Machine-learning estimates, not calculations

Within ML-DFT-HSE06, Cd on Ga's site next to Te on N's site in wurtzite GaN [P63mc] is found to have an association energy (E_F at midgap, > 0 is attractive) of 0.66 eV.
Within ML-estimated DFT-HSE06, the Cl-S pair (Cl(i)–S(O)) in rutile SnO2 (remark: shallow levels aren't counted) is found to have a charge-state transition level (7+/5+) referenced to the VBM of 0.3 eV.
The Cu-vacancy pair (Cu(i)–V(Si)) in low quartz (SiO2) was studied in estimated DFT-HSE06 (remark: shallow levels aren't counted), where its charge-state transition level (1-/2-) referenced to the VBM equals 5.02 eV.
Within surrogate DFT-HSE06, the Cu-Se pair (Cu(i)–Se(Ge)) in zinc-blende SiGe [#216] (chemically ordered alloy) is found to have an association energy (Se(Ge)^2+ + Cu(i)^1+ ⇌ (Se(Ge)-Cu(i))^3+, > 0 is attractive) of -0.47 eV.
Within ML-DFT-HSE06, Na hopping between interstitial positions in TaLiO3 [#161] (rhombohedral, +1 charge state) is found to have a migration barrier of 1.43 eV.
Within surrogate DFT-r2SCAN, F hopping between interstitial positions in NiSi [#62] (orthorhombic) is found to have a migration barrier of 0.51 eV.
The Co-Ga pair (Co(i)–Ga(Mg)) in MgO was studied in ML-estimated DFT-HSE06 (remark: shallow levels aren't counted), where its charge-state transition level (1-/2-) referenced to the VBM equals 6.41 eV.
Within ML-predicted DFT-HSE06, the Te-S pair (Te(O)–S(O)) in β-Ga2O3 [#12] is found to have an association energy (S(O)^0 + Te(O)^2+ ⇌ (S(O)-Te(O))^2+, > 0 is attractive) of 0.87 eV.
Within ML-DFT-HSE06, the La-Be pair (La(In)–Be(Ga)) in ZnGaInO4 [#10] (chemically ordered alloy) (remark: shallow levels aren't counted) is found to have a charge-state transition level (0/1-) referenced to the VBM of 0.89 eV.
Within ML-predicted DFT-HSE06, vacancy-assisted diffusion of substitutional Re on C sites in SiC [#216] (3C, neutral) is found to have a migration barrier of 5.11 eV.
The Re-Ga pair (Re(Mo)–Ga(Mo)) in molybdenite (MoS2) [#194] was studied in ML-predicted DFT-HSE06, where its association energy (Ga(Mo)^2- + Re(Mo)^1+ ⇌ (Ga(Mo)-Re(Mo))^1-, > 0 is attractive) equals 0.89 eV.
Ta hopping between interstitial positions in Ge (neutral) was studied in ML-estimated DFT-r2SCAN, where its migration barrier equals 1.77 eV.